Surrogate-model predictions

Vacancy-mediated Te diffusion in Si2N2O (space group Cmc21) (orthorhombic, on N's site, paired with a vacancy of N, charge +2) was studied in ML-predicted HSE06, where its long-range migration barrier equals 4.71 eV.
Within ML-predicted r2SCAN, Au(Ir) diffusing via V(Ir) in fcc Ir is found to have a kinetic barrier to long-range diffusion of 2.39 eV.
Within ML-predicted HSE06, interstitial Ta atoms with charge +1 in zinc-blende GaAs is found to have a migration energy of 1.64 eV.
Within surrogate r2SCAN, the Re_Mg-V_Mg pair in the 0 charge state in rock-salt MgO is found to have a hopping barrier for long-range diffusion of 3.14 eV.
Within ML-estimated HSE06, the +3 state of Fe in interstitial configuration in ZnO (space group P63mc) (wurtzite) is found to have an activation energy for migration of 0.88 eV.
N atom at an interstitial site in the -1 charge state in HfO2 (space group P21/c) (monoclinic) was studied in ML-estimated r2SCAN, where its activation energy for migration equals 1.97 eV.
Within ML-estimated HSE06, Ge interstitial in charge state +4 in BN (zinc-blende) is found to have a migration barrier of 3.3 eV.
F migration by the vacancy mechanism in CdTe (space group F-43m) (zinc-blende, on Te's site, paired with a vacancy of Te, charge +1) was studied in ML-r2SCAN, where its energy barrier for diffusion (excluding formation) equals 1.64 eV.
Migration of interstitial antimony in ZrSiO4 (space group I41/amd) (zircon-type, charge -1) was studied in ML-r2SCAN, where its migration barrier equals 0.51 eV.
Within ML-HSE06, vanadium migration by the interstitial mechanism in SiGe (space group F-43m) (ordered zinc-blende, charge +2) is found to have a migration barrier of 1.5 eV.
Interstitial Cr diffusion in WS2 (space group P63/mmc) (bulk 2H, charge +2) was studied in ML-r2SCAN, where its migration enthalpy equals 1.02 eV.
Within ML-HSE06, tungsten migration by the vacancy mechanism in Y2O3 (space group Ia-3) (bixbyite, on Y's site, paired with a vacancy of Y, charge 0) is found to have a diffusion barrier of 3.35 eV.
Within estimated r2SCAN, Ca on interstitial sites in charge state +2 in 3C-SiC is found to have a kinetic barrier to long-range diffusion of 2.25 eV.
Within ML-r2SCAN, As on Se moving with a neighbouring V_Se, q = -1 in ZnSe (space group F-43m) (zinc-blende) is found to have a rate-limiting migration barrier of 2.29 eV.
Au in interstitial configuration, q = -1 in fluorite CaF2 was studied in ML-estimated HSE06, where its kinetic barrier to long-range diffusion equals 1.04 eV.
The interstitial Si atom in the -2 charge state in ZrO2 (space group P42/nmc) (tetragonal) was studied in ML-predicted HSE06, where its migration barrier equals 1.22 eV.
Within ML-predicted HSE06, W hopping via vacancies in In2O3 (space group Ia-3) (bixbyite, on In's site, paired with a vacancy of In, charge -2) is found to have a migration barrier of 3.2 eV.
Within estimated HSE06, Ge in interstitial configuration [-2] in InP (space group F-43m) (zinc-blende) is found to have a rate-limiting migration barrier of 1.15 eV.
Within estimated HSE06, mobile interstitial Fe [+2] in Sc2O3 (bixbyite) is found to have a rate-limiting migration barrier of 1.53 eV.
Diffusion of interstitial vanadium in cubic Cu2O (space group #224) (cuprite, +5 charge state) was studied in ML-estimated r²SCAN, where its migration barrier equals 0.95 eV.
The +1 state of Se in interstitial configuration in Si3N4 (β-phase) was studied in ML-estimated r2SCAN, where its activation energy for migration equals 0.29 eV.
Within ML-r2SCAN, silver migration by the vacancy mechanism in NiSi (space group Pnma) (orthorhombic, on Ni's site, paired with a vacancy of Ni) is found to have a migration barrier of 2.44 eV.
Se_int carrying total charge 0 in α-Al2O3 was studied in ML-predicted r2SCAN, where its kinetic barrier to long-range diffusion equals 1.65 eV.
Within ML-estimated HSE06, Ag atom at an interstitial site in charge state 0 in BAs (space group F-43m) (zinc-blende) is found to have a rate-limiting migration barrier of 1.13 eV.
Within ML-r2SCAN, the Br interstitial carrying total charge +1 in hexagonal La2O3 is found to have a migration enthalpy of 1 eV.
Within ML-predicted r2SCAN, Cr migration by the interstitial mechanism in YOF (space group R-3m) (rhombohedral, charge +3) is found to have a migration barrier of 2.36 eV.
Fe migration by the vacancy mechanism in Ag (space group Fm-3m) (fcc, on Ag's site, paired with a vacancy of Ag) was studied in ML-r2SCAN, where its activation energy for migration equals 0.59 eV.
C_i, q = +2 in Ge (diamond-cubic) was studied in surrogate r2SCAN, where its energy barrier for diffusion (excluding formation) equals 0.66 eV.
Within estimated r2SCAN, the He interstitial [0] in zinc-blende ZnTe is found to have a long-range migration barrier of 0.67 eV.
Within ML-estimated r2SCAN, S_Mo with a neighbouring V_Mo in bcc Mo is found to have a migration barrier of 1.42 eV.
Interstitial ruthenium diffusion in GaSb (space group F-43m) (zinc-blende, charge +1) was studied in estimated HSE06, where its migration barrier equals 0.67 eV.
Within estimated HSE06, mobile interstitial Be carrying total charge +2 in C (diamond-cubic) is found to have a migration barrier of 0.9 eV.